Estimates only: a machine-learned model predicted what each named method would give, and no value below is a calculation or measurement. Some random noise has been added.

In this work, the segregation energy (energy change on moving the dopant from inside the semiconductor to its most stable interface site) for one gold atom in an interstitial position at the buried interface of K-covered Si (111) (remark: an idealized interface) at the surrogate r2SCAN level is -3.3 eV.
Surrogate r²SCAN+rVV10 puts the work of separation after relaxation for a layer of Cu₃Au (111) on a substrate of IrO₂ (110) with sulfur at a dose of 5.8e14 cm^-2 sandwiched between them (remark: this method has passed no lab check, and failed one on pairs that react) at 0.9 J m⁻².
Turning to the F-Mg pair (F_{i}–Mg_{Si}) in alpha-quartz silicon dioxide, the surrogate HSE06 binding energy (positive if they attract) (between neutral defects) amounts to 2.1 eV.
Density functional theory with surrogate r2SCAN puts the solute segregation energy (energy with the dopant at its preferred interface site less that with it in the semiconductor) for antimony at a site normally held by Si where CaSi (CrB type) meets Si (110) (remark: an idealized interface) at -1.1 eV.
Our surrogate r2SCAN estimate of the segregation energy (energy change on moving the dopant from inside the semiconductor to its most stable interface site) for a substitutional phosphorus atom at the interface between ZrVSi and SiGe (110) (remark: an idealized interface) is about -2.0 eV.
